{"formula": "Ba2ErRuO6", "sg": "Fm-3m", "case": "at 300 K", "xc": "ML-r²SCAN", "isochoric heat capacity [MJ/(m³ K)]": 2.38}
{"formula": "MgZnIn2F6", "sg": "No. 225", "xc": "ML-r²SCAN", "strongest infrared line [cm-1]": 218}
{"formula": "Sr2La2MgIn4Pt9", "sg": "No. 63", "case": "neutral vacant In site (Va_{In}), In-rich", "xc": "ML-r²SCAN", "change of net moment [μB]": 0.00}
{"formula": "Sr3Ag5S12", "sg": "No. 230", "case": "neutral vacant S site (Va_{S}), S-rich", "xc": "ML-r²SCAN+rVV10", "unrelaxed formation energy [eV]": 0.96}